Values estimated by a neural network for known or invented materials (not simulated directly).

We ran ML-r²SCAN with HSE06's shift on a-Y0.71Zr0.22La0.07O1.61 (remark: a learned potential made the glass; this method failed a lab check) and found that its index of refraction (n) for 633 nm light is 2.031.

When rhombohedral ZnScTe (#166) is calculated with ML-r²SCAN+rVV10, the cohesive energy Ec is 3.58 eV/atom.

We ran ML-r2SCAN meta-GGA on hexagonal HfZr2Be12N12 (#191) and found that its cohesive energy Ec is 5.79 eV/atom.

When monoclinic AcMo2SbO9 (#15) is calculated with ML-HSE06 hybrid DFT, the birefringence Δn is 0.048.